Surrogate-model predictions

{"formula": "beta-Si3N4", "sg": "P63/m", "case": "complex of a Ge atom occupying a Si site and a Cr_i interstitial", "xc": "ML-HSE06", "reaction energy gain for Ge_Si(0) + Cr_i(+2) → Ge_Si–Cr_i(+2) [eV]": 0.17}